Surrogate-model predictions

1. cubic ZnS(100)/orthorhombic BaCO3(101) interface: ML-predicted r2SCAN+rVV10 interfacial work of separation 0.76 J m⁻²
2. C2221 Y3TaO7(010) on Fm-3m RbCl(100): ML-predicted r2SCAN+rVV10 interfacial work of separation 0.59 J m⁻²
3. cubic TmIn3(100)/tetragonal V5Si3(100) interface: ML-predicted r2SCAN+rVV10 interfacial work of separation 3.35 J m⁻²
4. Pm-3m LaCd(111) on R-3m MgB9N(0001): ML-predicted r2SCAN+rVV10 (remark: this method failed a lab check: work of separation) interfacial work of separation 2.55 J m⁻²
5. hexagonal WC(10-10)/orthorhombic SiSe2(110) interface: ML-predicted r2SCAN+rVV10 (remark: this method failed a lab check: work of separation) interfacial work of separation 0.35 J m⁻²
6. orthorhombic Ta5B6(010)/monoclinic Ni5Ge3(100) interface: ML-predicted r2SCAN+rVV10 interfacial work of separation 5.36 J m⁻²
7. cubic PdAs2(110)/trigonal Ge3N4(10-10) interface: ML-predicted r2SCAN+rVV10 (remark: this method failed a lab check: work of separation) interfacial work of separation 2.04 J m⁻²
8. Fd-3m Si(110) on F-43m ScPdSb(110): ML-predicted r2SCAN+rVV10 interfacial work of separation 2.12 J m⁻²
9. hexagonal Cd(0001)/cubic ErMg(110) interface: ML-predicted r2SCAN+rVV10 interfacial work of separation 1.79 J m⁻²
10. cubic PrCd(111)/trigonal GeO2(10-10) interface: ML-predicted r2SCAN+rVV10 (remark: this method failed a lab check: work of separation) interfacial work of separation 3.55 J m⁻²
11. Hf(0001) on HfSi2(111) (C49 structure): ML-predicted r2SCAN+rVV10 (remark: this method has passed no lab check, and failed one on pairs that react) interfacial work of separation 4.14 J m⁻²
12. cubic Ta(100)/cubic TbNiSb(100) interface: ML-predicted r2SCAN+rVV10 (remark: this method failed a lab check: work of separation) interfacial work of separation 3.25 J m⁻²
13. orthorhombic Hf3AlN(001)/tetragonal Bi2O2Se(101) interface: ML-predicted r2SCAN+rVV10 (remark: this method failed a lab check: work of separation) interfacial work of separation 2.68 J m⁻²
14. Os(0001)/bismite-type Bi2O3(010) stack: ML-predicted r2SCAN+rVV10 (remark: this method failed a lab check: a work of adhesion's change between two substrates) interfacial work of separation 1.12 J m⁻²
15. Cu3Au(111) on TiC(001) (rock salt structure): ML-predicted r2SCAN+rVV10 (remark: this method has passed no lab check, and failed one on pairs that react) interfacial work of separation 2.14 J m⁻²
16. rhombohedral LiCoO2(10-14)/cubic Si(100) interface: ML-predicted r2SCAN+rVV10 interfacial work of separation 1.99 J m⁻²
17. Fm-3m Pt(110) on Fm-3m KH(110): ML-predicted r2SCAN+rVV10 (remark: this method failed a lab check: work of separation) interfacial work of separation 2.14 J m⁻²
18. monoclinic Ca3WO6(10-1)/monoclinic LaTaO4(100) interface: ML-predicted r2SCAN+rVV10 interfacial work of separation 1.25 J m⁻²
19. Pm-3m RuAl(110) on Pbcn FeAl3Si2(001): ML-predicted r2SCAN+rVV10 interfacial work of separation 4.02 J m⁻²
20. Fm-3m LaTe(100) on P42/mnm SnO2(110): ML-predicted r2SCAN+rVV10 (remark: this method failed a lab check: work of separation) interfacial work of separation 2.28 J m⁻²
21. K(110)/SiO2(110) (rutile type) stack: ML-predicted r2SCAN+rVV10 (remark: this method failed a lab check: a work of adhesion's change between two substrates) interfacial work of separation 0.89 J m⁻²
22. cubic HfIr3(100)/rhombohedral KYS2(10-11) interface: ML-predicted r2SCAN+rVV10 (remark: this method failed a lab check: work of separation) interfacial work of separation 1.66 J m⁻²
23. hexagonal TaB2(10-11)/monoclinic Ga4GeO8(001) interface: ML-predicted r2SCAN+rVV10 (remark: this method failed a lab check: work of separation) interfacial work of separation 1.64 J m⁻²
24. Ir(001) on N-ended Ti3AlN(111) (antiperovskite structure): ML-predicted r2SCAN+rVV10 (remark: this method has passed no lab check, and failed one on pairs that react) interfacial work of separation 5.06 J m⁻²